trigonal actinium nickel rhenium oxide (AcNiReO₆) (space group P312) / ML-r2SCAN+U (remark: without LO-TO splitting) / top zone-centre optical mode: 798 1/cm
non-crystalline Ti–Sr–Nb–O (23.8 at.% Ti, 5.9 at.% Sr, 4.8 at.% Nb and 65.5 at.% O) / ML-r2SCAN with HSE06's shift (remark: a learned potential made the glass; this method failed a lab check) / estimated Tauc gap: 4.18 eV
largely disordered AgAl on amorphous ZrO2 with 4.5 O/nm² between them / ML-r²SCAN (remark: a learned potential made the glass; this method failed a lab check) / effective work function of the metal on the dielectric: 3.69 eV
orthorhombic Ba₂Sr₃Au₄ intermetallic (space group Cmcm) / ML-GGA-PBEsol / shear modulus: 13.2 GPa
rhombohedral As₄Ga₄HgSe (space group R3m), Gd atom occupying a Hg lattice site (Gd_Hg) / ML-HSE (remark: further charges may be stable; 4f levels left out) / (+1/0) charge transition level above the VBM: 0.95 eV
WS₂(0001) covered by AlTi₄N₃(0001) / ML-r2SCAN+rVV10 (remark: this method failed a lab check) / work of separation: 2.13 J/m2
orthorhombic CsS₆Sb (space group Pbam) / ML-r2SCAN+rVV10 / bulk modulus K: 16.1 GPa
amorphous P1O2.14N0.24 on 4H-SiC / ML-r2SCAN with hybrid band edges (remark: a learned potential made the glass; this method failed a lab check) / conduction band lineup (P₁O₂.₁₄N₀.₂₄ measured from 4H-SiC): 4.43 eV
CuAu(101)/YAlO₃(001) stack / ML-r2SCAN+rVV10 with HSE06 band edges / barrier height ΦBn: 3.84 eV
InAl4P5 (space group Imm2), (010) surface / ML-r²SCAN / γ_surf: 0.94 J/m2
amorphous SiO₂/HfO₂ stack with an oxide layer whose cations are 75% terbium and 25% scandium / ML-r²SCAN (remark: a learned potential made the glass; this method failed a lab check; the HfO2 is largely crystalline) / threshold voltage shift: -0.359 V
Zn5Ga3PdPt8 (space group I4/m) / ML-r²SCAN / bulk modulus K: 191 GPa